Predictions of a model fitted to DFT for real and hypothetical materials:

We ran ML-r2SCAN with HSE06's shift on non-crystalline Ge0.39Sb0.34Se0.18Te0.09 (remark: a learned potential made the glass; this method failed a lab check) and found that its predicted Tauc gap energy E_T is 0.30 eV.